Rough figures, taken from calculations and perturbed at random.

Approximate r²SCAN with hybrid band edges predicts the hole barrier for an a-P0.5Sc0.5O1.22N0.52/4H-SiC stack (remark: a learned potential made the glass) to be 0.5 eV.
If you need the lowest energy found relative to the nearest pair (charge -2, 4.37 Å apart) for C on N's site next to C on N's site in wurtzite AlN (P63mc), approximate DFT (r2SCAN) gives about -0.2 eV.
Using approximate hybrid DFT (HSE06), we find that the binding energy (positive if they attract) (Al_Si(-1) + C_i(+1) + h⁺ → Al_Si–C_i(+1)) for Al on Si's site next to interstitial C in diamond cubic Si (Fd-3m) (remark: Al_Si–C_i(+1) can rearrange into a lower defect; Al_Si–C_i can rearrange into a lower defect) is about 1.18 eV.
Question: For a PdS(110) (P4_2/m)/CuRhO2(10-14) (R-3m) stack, what is the valence offset (film less substrate) in approximate r²SCAN+rVV10 with HSE06 band edges? Answer: 0.30 eV.
What does approximate hybrid DFT (HSE06) give for the transition level below conduction band (0/-2) of a vacancy on the In sublattice in monoclinic GaInO4Zn (P2/m, compositionally ordered alloy) (remark: the host may rearrange around v_In(0))? about 1.5 eV.
In approximate hybrid DFT (HSE06), the binding energy (positive if they attract) (between neutral defects) associated with a defect pair of substitutional Mg on the B site and substitutional Mg on the B site in cubic BN (F-43m) is 0.50 eV.
Approximate r²SCAN+rVV10 puts the unrelaxed work of separation for monolayer SnS on Ir(110) (remark: the sheet didn't stay whole) at 3.54 J/m².
For Ni with Ag in solid solution (700 K), the approximate DFT (r2SCAN) segregation energy at the deepest site is about -0.87 eV.
Approximate hybrid DFT (HSE06) puts the metastable transition level below conduction band (-1/-2) for a vacancy on the Hf sublattice in monoclinic HfO2 (P2_1/c) (remark: the host may rearrange around v_Hf(-1)) at 3.40 eV.
According to approximate r²SCAN+rVV10, the work of separation for HfO2(001) (P4_2/nmc) with a TeO3(01-12) (R-3c) overlayer equals 2.42 J/m².
For a system consisting of the Ni–vacancy pair moving on the Pt sublattice in fcc Pt (Fm-3m), the approximate DFT (r2SCAN) activation energy of diffusion is 2.40 eV.
Approximate PBE0 transition level above valence band (+7/+5) for N on O's site next to Si on Hf's site in HfZrO4 (Pc, an ordered alloy) (remark: N_O–Si_Hf(+7) may not be converged; N_O–Si_Hf(+5) has rearranged away from the named sites; N_O–Si_Hf(+5) may not be converged): about 1.80 eV.
We report the approximate r²SCAN+rVV10 with HSE06 band edges valence offset (film less substrate) for a SnSe(010) (Cmcm)/BAsO4(100) (I-4) stack as 6.18 eV.
Checked the approximate hybrid DFT (HSE06) metastable transition level below conduction band (-2/-3) for a defect pair of substitutional Ta on the Hf site and substitutional Mg on the Hf site in orthorhombic HfO2 (Pca2_1) and got about 0.37 eV.
At the approximate DFT (r2SCAN) level, the activation energy of diffusion for the Mo–vacancy pair moving on the Rh sublattice in fcc Rh (Fm-3m) is about 4.36 eV.
The predicted conduction offset (film less substrate) for a NaBiO3(0001) (R-3)/Sr3Ti2O7(001) (I4/mmm) stack, using approximate r²SCAN+rVV10 with HSE06 band edges, is -4.14 eV.
[approximate r²SCAN+rVV10 with HSE06 band edges] The hole barrier for a ScNi2(100) (Fd-3m) contact to ZrO2(11-1) (P2_1/c) (remark: this method failed a lab check: a barrier's change between two metals on one substrate) is 3.97 eV.
